Estimates for ideal, clean interfaces

## Hf (0001)/CaMoO4 (112) stack
ML-estimated r2SCAN+rVV10 results
remark: this method failed a lab check: a work of adhesion's change between two substrates
interfacial work of separation: 2.97 J/m²

## P-3m1 Ag2F(01-11) on Cmcm BaPd(010)
ML-estimated r2SCAN+rVV10 results
interfacial work of separation: 1.78 J/m²

## Al (111) on Fe (111)
ML-estimated r2SCAN+rVV10 results
interfacial work of separation: 4.36 J/m²

## La10Si8O3 (10-10) on Re (10-10)
ML-estimated r2SCAN+rVV10 results
interfacial work of separation: 3.51 J/m²

## Pm-3n V3Si(110) on Pmmn RuB2(110)
ML-estimated r2SCAN+rVV10 results
interfacial work of separation: 4.76 J/m²

## Cr2AlC (10-10) on Au (100)
ML-estimated r2SCAN+rVV10 results
interfacial work of separation: 2.02 J/m²

## CuSe2 (010) on TiB (001)
ML-estimated r2SCAN+rVV10 results
interfacial work of separation: 3.26 J/m²

## Ni5Ge3 (100) on KCl (110)
ML-estimated r2SCAN+rVV10 results
remark: this method failed a lab check: work of separation
interfacial work of separation: 0.57 J/m²

## Pt5Se4 (001) on TmMg (110)
ML-estimated r2SCAN+rVV10 results
interfacial work of separation: 3.16 J/m²

## Au(111) on Y2Si2O7(111) (thortveitite structure)
ML-estimated r2SCAN+rVV10 results
remark: this method failed a lab check: a work of adhesion's change between two substrates
interfacial work of separation: 0.65 J/m²

## NdCd (110) on ScPt3 (100)
ML-estimated r2SCAN+rVV10 results
interfacial work of separation: 3.69 J/m²

## Bi (0001) on Ru2Si (001)
ML-estimated r2SCAN+rVV10 results
interfacial work of separation: 1.78 J/m²

## cubic TaN (100) on Pr2O2Te (101)
ML-estimated r2SCAN+rVV10 results
remark: this method failed a lab check: work of separation
interfacial work of separation: 1.02 J/m²

## Ibam Ti6Ge5(010) on I4/mmm Ba4Sb2O(001)
ML-estimated r2SCAN+rVV10 results
remark: this method failed a lab check: work of separation
interfacial work of separation: 0.91 J/m²

## Mg (10-11) on TiSi2 (111) [Fddd]
ML-estimated r2SCAN+rVV10 results
interfacial work of separation: 1.6 J/m²

## MgAg (100) on TiO2 (100) [P42/mnm]
ML-estimated r2SCAN+rVV10 results
remark: this method failed a lab check: work of separation
interfacial work of separation: 1.64 J/m²

## F-43m ZnS(110) on Pn-3m SiC2N4(110)
ML-estimated r2SCAN+rVV10 results
interfacial work of separation: 0.36 J/m²

## P42/mnm MoO2(101) on Pm-3m SrTiO3(110)
ML-estimated r2SCAN+rVV10 results
remark: this method failed a lab check: work of separation
interfacial work of separation: 1.34 J/m²

## Ti8C5 (0001) on LaSe (100)
ML-estimated r2SCAN+rVV10 results
interfacial work of separation: 2.04 J/m²

## LuMg (100) on CoPt (101)
ML-estimated r2SCAN+rVV10 results
interfacial work of separation: 4.01 J/m²

## I4/mcm Pt3Ge(101) on Fm-3m CaS(100)
ML-estimated r2SCAN+rVV10 results
remark: this method failed a lab check: work of separation
interfacial work of separation: 1.14 J/m²

## Zr3Si (110) on CoAl (110)
ML-estimated r2SCAN+rVV10 results
interfacial work of separation: 3.8 J/m²

## LaPb3 (111) on MgBr2 (0001)
ML-estimated r2SCAN+rVV10 results
remark: this method failed a lab check: work of separation
interfacial work of separation: 0.26 J/m²

## YSe (100) on Mo3B2 (110)
ML-estimated r2SCAN+rVV10 results
interfacial work of separation: 2.52 J/m²